Estimates, from a fitted model

# ML-estimated volume per atom [Å³]; ML-estimated formation enthalpy per atom [eV/atom]
UAu2Ga2 = 19.56, -0.42
Np2ZnH8SeO13 = 11.21, -1.64
ThOs1.7C0.3 = 18.46, -0.39
ThMn4Zn3O12 = 10.57, -2.29
Am2W3O10 = 12.51, -2.68
Y2Pa0.06Ru1.94O7 = 11.90, -2.55
KTh2V3O12 = 15.14, -3.03
UPtIn (P63/mmc) = 21.8, -0.70